nickel ditelluride (P-3m1) | ML-PBEsol with spin–orbit coupling | phonon-limited resistivity at 300 K: 20.6 μΩ cm
PtBi (P63/mmc) | ML-r2SCAN meta-GGA | phonon-limited resistivity at 300 K: 12.8 μΩ cm
As4Rh4V5 (I4/m) | ML-GGA-PBEsol | phonon-limited resistivity at 300 K: 137 μΩ cm
As3Cr8Se5Sn2 (P1) | ML-GGA-PBEsol | phonon-limited resistivity at 300 K: 171 μΩ cm
Al2Hf (P6_3/mmc) | ML-r2SCAN meta-GGA | phonon-limited resistivity at 300 K: 36.0 μΩ cm
Ag2Dy2Mg (P6_3mc) | ML-GGA-PBEsol | phonon-limited resistivity at 300 K: 63 μΩ cm
Ag6Al9IrTb2 (P6/mmm) | ML-r2SCAN meta-GGA | phonon-limited resistivity at 300 K: 18.6 μΩ cm
NiFeC2 (Amm2) | ML-r2SCAN meta-GGA | phonon-limited resistivity at 300 K: 38.5 μΩ cm
CCo2GaRu (C2/m) | ML-r2SCAN meta-GGA | phonon-limited resistivity at 300 K: 42.7 μΩ cm
Co2MnSi (P4/mmm) | ML-GGA-PBEsol | phonon-limited resistivity at 300 K: 14.5 μΩ cm
SeTe3Zr2 (P-3m1) | ML-PBEsol with spin–orbit coupling | phonon-limited resistivity at 300 K: 80 μΩ cm
MgPtZr (Pnma) | ML-r2SCAN meta-GGA | phonon-limited resistivity at 300 K: 41.8 μΩ cm